Rough figures, taken from calculations and perturbed at random

S$_{\mathrm{O}}$–Ca$_{\mathrm{Hf}}$ in m-hafnium(IV) oxide was studied in approximate HSE06 hybrid DFT (remark: Ca_Hf–S_O(+4) may not be converged), where its ε(+4/+2) − E$_v$ equals 1.11 eV.
Within approximate HSE06 hybrid DFT, Mg$_{\mathrm{Zr}}$–Hf$_{\mathrm{Zr}}$ in baddeleyite (zirconium(IV) oxide) (remark: the host may rearrange around Hf_Zr–Mg_Zr(+1)) is found to have an ε(+1/0) − E$_v$ of 0.76 eV.